## Gd6TeO12 [R-3]
ML-r2SCAN meta-GGA results
isotopically pure average lattice thermal conductivity at 300 K (r2SCAN, BTE): 5.6 W/m-K

## HfPdGe [F-43m, no. 216], T = 300 K
ML-r2SCAN+rVV10 results
lattice thermal conductivity κl in the absence of isotopic disorder: 20.3 W/m-K